# A fitted model's guesses for materials that may not exist (not calculations)

When the orthorhombic CaSO4(001)/orthorhombic GeSe(001) heterojunction is calculated with ML-r²SCAN+rVV10 with HSE06 band edges, the ΔEv (CaSO4 relative to GeSe) is -3.46 eV.

We ran ML-r²SCAN+rVV10 on IrMgSc [P-62m] and found that its shear modulus is 41.5 GPa.

We ran ML-r²SCAN+rVV10 on a (100)-oriented Ba3Bi4 surface [Fdd2] (from the bulk band edges) and found that its IP is 3.57 eV.

We ran ML-r²SCAN on Co2PtZr8 [C2/m] and found that its shear modulus is 38.5 GPa.